Estimated by a model fitted to DFT

- α-Al2O3, first-neighbour pair formed by Ca occupying one Al site and Be on the Al sublattice: ML-estimated HSE06 binding energy evaluated at the valence band's top 0.27 eV